Surrogate-model predictions

Crystal	System	Functional	Remark	Transition level ε(2-/-) measured from the VBM [eV]
h-boron nitride	yttrium-boron pair (Y_B–B_N)	ML-HSE06	shallow levels aren't counted	4.5